| Compound | Method | Remark | Work of separation [J/m²] |
|---|---|---|---|
| Cd(0001) on IrO2(100) (rutile structure) | ML-r²SCAN+rVV10 | this method failed a lab check | 1.9 |
| strontium oxide (110) (rock salt structure) covered by indium (101) | ML-r²SCAN+rVV10 | this method failed a lab check | 1.3 |
| sodium oxide (110) (antifluorite structure) covered by scandium (0001) | ML-r²SCAN+rVV10 | this method failed a lab check | 2.0 |
| MoSi-ended trimolybdenum silicide (001) (A15 structure) covered by cobalt (0001) | ML-r²SCAN+rVV10 | this method failed a lab check | 4.1 |
| In(101) on Mo-ended Mo3Si(001) (A15 structure) | ML-r²SCAN+rVV10 | this method failed a lab check | 2.5 |
| cobalt monosilicide (001) (FeSi structure) covered by gallium (010) | ML-r²SCAN+rVV10 | this method failed a lab check | 2.4 |
| lead tungstate (101) (scheelite structure) covered by CuPd (110) | ML-r²SCAN+rVV10 | this method failed a lab check | 0.8 |
| Ru(0001) on CoSi(001) (FeSi structure) | ML-r²SCAN+rVV10 | this method failed a lab check | 4.4 |
| Ca-ended calcium zirconate (010) (orthorhombic perovskite structure) covered by CuAu (101) | ML-r²SCAN+rVV10 | this method failed a lab check | 1.0 |
| lanthanum gallate (100) (orthorhombic perovskite structure) covered by tungsten (110) | ML-r²SCAN+rVV10 | this method failed a lab check | 2.4 |
| vanadium carbide (001) (rock salt structure) covered by lanthanum (111) | ML-r²SCAN+rVV10 | this method failed a lab check | 2.6 |
| lanthanum gallate (010) (orthorhombic perovskite structure) covered by cadmium (0001) | ML-r²SCAN+rVV10 | this method failed a lab check | 1.6 |
| molybdenum disilicide (110) (molybdenum disilicide structure) covered by titanium (0001) | ML-r²SCAN+rVV10 | this method failed a lab check | 4.7 |
| zirconia (111) (baddeleyite structure) covered by Pt3Sn (111) | ML-r²SCAN+rVV10 | this method failed a lab check | 1.0 |
| zirconium nitride (110) (rock salt structure) covered by gold (111) | ML-r²SCAN+rVV10 | this method failed a lab check | 2.7 |
| Ir(001) on MoSi2(101) (molybdenum disilicide structure) | ML-r²SCAN+rVV10 | this method failed a lab check | 5.2 |